| Formula | Space group | System | Theory | Remark | Ionisation energy [eV] |
|---|---|---|---|---|---|
| Y2Se2S | Immm | (103) surface, from the bulk band edges | ML-r²SCAN+rVV10 | - | 5.46 |
| NbS4 | C2/c | (10-1) surface, from the bulk band edges | ML-HSE06 hybrid DFT | - | 5.17 |
| orthorhombic BaSiOF₄ (110) surface | Pbcm, orthorhombic | from the bulk band edges | ML-r2SCAN meta-GGA | - | 7.88 |
| monoclinic HfMoO₄ (010) surface | C2/m, monoclinic | from the bulk band edges | ML-HSE06 hybrid DFT | - | 6.56 |
| CaMgF6 | P-1 | (100) surface, from the bulk band edges | ML-r2SCAN meta-GGA | - | 9.41 |
| rhombohedral Ca₄MgTe₅ (10-11) surface | R-3m, rhombohedral | from the bulk band edges | ML-r²SCAN+rVV10 | - | 4.92 |
| Ba2GeAs2 | P21/c | (010) surface, from the bulk band edges | ML-HSE06 hybrid DFT | - | 2.97 |
| tetragonal copper gallium sulfide (102) surface | I-42d, tetragonal | from the bulk band edges | ML-HSE06 hybrid DFT | - | 5.96 |
| orthorhombic La₄Bi₂O₉ (001) surface | Pnma, orthorhombic | from the bulk band edges | ML-r²SCAN+rVV10 | - | 4.49 |
| monoclinic La₂S₄O₁₁ (001) surface | C2/c, monoclinic | from the bulk band edges | ML-HSE06 hybrid DFT | - | 7.58 |
| triclinic Ho₂Ba(SO₄)₂(TeO₃)₂ (010) surface | P-1, triclinic | from the bulk band edges | ML-HSE06 hybrid DFT | 4f levels left out | 7.83 |
| triclinic Mg₂Bi₂O₅ (100) surface | P-1, triclinic | from the bulk band edges | ML-HSE06 hybrid DFT | - | 5.58 |
| orthorhombic ruthenium tetrabromide (010) surface | Pbca, orthorhombic | from the bulk band edges | ML-r²SCAN+rVV10 | - | 6.33 |
| trigonal GaAl₂F₉ (01-11) surface | P-3m1, trigonal | from the bulk band edges | ML-r²SCAN+U | - | 11.68 |
| monoclinic Lu(NO₃)₃ (001) surface | P2₁/c, monoclinic | from the bulk band edges | ML-r²SCAN+rVV10 | - | 8.83 |
| monoclinic KNbOCl₄ (111) surface | C2, monoclinic | from the bulk band edges | ML-r2SCAN meta-GGA | - | 7.87 |
| orthorhombic Be₄B₆O₁₃ (112) surface | Imm2, orthorhombic | from the bulk band edges | ML-r2SCAN meta-GGA | - | 8.11 |
| trigonal CaMg(SO₄)₂ (21-32) surface | P-3m1, trigonal | from the bulk band edges | ML-HSE06 hybrid DFT | - | 8.97 |
| cubic magnesium hexafluorotitanate (100) surface | Fm-3m, cubic | from the bulk band edges | ML-HSE06 hybrid DFT | - | 11.75 |
| Hg4SiSe6 | C222 | (100) surface, from the bulk band edges | ML-HSE06 hybrid DFT | - | 5.82 |
| rhombohedral Rb₄K₂CdP₂Te (10-17) surface | R-3m, rhombohedral | from the bulk band edges | ML-HSE06 hybrid DFT | - | 2.58 |
| tetragonal Ca₂NiN₂ (001) surface | I4/mmm, tetragonal | from the bulk band edges | ML-HSE06 hybrid DFT | - | 3.24 |
| Cs3Ac3S10 | P-1 | (112) surface, from the bulk band edges | ML-r2SCAN meta-GGA | - | 4.29 |
| orthorhombic Zr₂GeN₄ (102) surface | P2₁2₁2₁, orthorhombic | from the bulk band edges | ML-r2SCAN meta-GGA | - | 5.05 |
| monoclinic BaAlSiO₄(OH) | P2₁/c, monoclinic | (010) slab, from the bulk band edges | ML-r2SCAN meta-GGA | - | 5.99 |
| orthorhombic GaAl₃N₄ (010) surface | Pmn2₁, orthorhombic | from the bulk band edges | ML-HSE06 hybrid DFT | - | 6.71 |
| rhombohedral BaNi₂(PO₄)₂ (01-12) surface | R-3, rhombohedral | from the bulk band edges | ML-r²SCAN+U | - | 6.80 |
| orthorhombic Au₃O₃N (110) surface | Pnma, orthorhombic | from the bulk band edges | ML-HSE06 hybrid DFT | - | 6.80 |
| triclinic W₃O₆(BO₃)₂ (2-10) surface | P1, triclinic | from the bulk band edges | ML-r²SCAN+U | - | 8.87 |
| trigonal Ho₂O₂Se (01-11) surface | P-3m1, trigonal | from the bulk band edges | ML-r2SCAN meta-GGA | 4f levels left out | 5.19 |
| tetragonal Th(P₂S₆)₂ (100) surface | I4₁/a, tetragonal | from the bulk band edges | ML-r²SCAN+rVV10 | - | 6.65 |
| orthorhombic GaAl₂Te₃ (110) surface | Pmn2₁, orthorhombic | from the bulk band edges | ML-r2SCAN meta-GGA | - | 5.07 |